# A fitted model's guesses for materials that may not exist (not simulated directly)

| compound | space group | method | predicted energy gap [eV] |
|---|---|---|---|
| Cd3SnLa2O8 | R3 | ML-r²SCAN | 2.17 |